Estimated by a model fitted to DFT

{"formula": "alpha-Al2O3", "case": "complex of calcium at an aluminum site and substitutional zinc on the aluminum sublattice", "xc": "ML-estimated HSE06", "remark": "shallow levels aren't counted", "ε(0/-1) referenced to the valence band edge [eV]": 1.18}
{"formula": "4H-SiC", "case": "Zn on the C site paired with a vacant C site", "xc": "ML-predicted HSE06", "remark": "shallow levels aren't counted", "0/-1 ionization level above the VBM [eV]": 2.31}
{"formula": "monoclinic HfO2", "sg": "P21/c", "case": "P substituting for Hf beside Fe in place of one Hf atom", "xc": "ML-HSE06", "energy gain upon Fe_Hf(+1) + P_Hf(+1) → Fe_Hf–P_Hf(+2) [eV]": 0.19}
{"formula": "diamond cubic Si", "case": "single Pd atom replacing Si with the Sb_Si substitutional defect as its nearest neighbour", "xc": "surrogate HSE06", "binding energy (positive if they attract) (Pd_Si(-1) + Sb_Si(+1) → Pd_Si–Sb_Si(0)) [eV]": 0.56}
{"formula": "ZrO2", "sg": "P21/c", "case": "interstitially diffusing Ru, q = 0, monoclinic", "xc": "estimated r2SCAN", "migration enthalpy [eV]": 2.47}
{"formula": "alpha-SnO", "sg": "P4/nmm", "case": "Y-on-Sn substitution with the Fe interstitial as its nearest neighbour", "xc": "ML-estimated HSE06", "equilibrium binding energy at the conduction band's bottom [eV]": 0.16}
{"formula": "wurtzite AlN", "sg": "P63mc", "case": "1NN complex of O occupying one N site with O on the N sublattice", "xc": "estimated HSE06", "charge-conserving binding energy for O_N(+1) + O_N(+1) → O_N–O_N(+2) [eV]": -0.59}
{"formula": "Ga2O3", "sg": "C2/m", "case": "Ta migration by the interstitial mechanism, β-phase, charge +2", "xc": "ML-estimated HSE06", "migration barrier [eV]": 1.29}
{"formula": "wurtzite ZnO", "sg": "P63mc", "case": "Zr at a site normally held by Zn paired with interstitial H at nearest-neighbour distance", "xc": "ML-HSE06", "fixed-charge binding energy for Zr_Zn(+2) + H_i(+1) + 2 e⁻ → Zr_Zn–H_i(+1) [eV]": -0.37}
{"formula": "zinc-blende GaSb", "case": "complex of a single Mn interstitial and Te at a site normally held by Sb at nearest-neighbour separation", "xc": "ML-estimated HSE06", "binding energy associated with Te_Sb(+1) + Mn_i(+1) → Te_Sb–Mn_i(+2) [eV]": -0.07}
{"formula": "β-Si3N4", "case": "In on Si's site next to Ti on Si's site", "xc": "ML-estimated HSE06", "fixed-charge binding energy (q = -1) [eV]": 0.03}
{"formula": "wurtzite GaN", "case": "1NN complex of one N atom in an interstitial position with an interstitial C atom", "xc": "ML-HSE06", "binding energy (positive if they attract) (C_i(0) + N_i(+1) → C_i–N_i(+1)) [eV]": 2.82}
{"formula": "c-In2O3", "case": "As_O-Ni_i pair", "xc": "estimated HSE06", "neutral binding energy [eV]": 1.43}
{"formula": "bulk hexagonal BN", "case": "single N interstitial adjacent to one Cr atom in an interstitial position", "xc": "surrogate HSE06", "charge-neutral pair binding energy [eV]": 5.51}
{"formula": "α-quartz SiO2", "case": "substitutional Si on the O site in the first coordination shell of Fe on the Si sublattice", "xc": "estimated HSE06", "remark": "shallow levels aren't counted", "+1/0 ionization level above the VBM [eV]": 3.78}
{"formula": "bulk 2H-MoS2", "case": "interstitial Na beside a Ta_Mo substitution", "xc": "ML-HSE06", "energy released by the reaction Ta_Mo(-1) + Na_i(+1) → Ta_Mo–Na_i(0) [eV]": 0.38}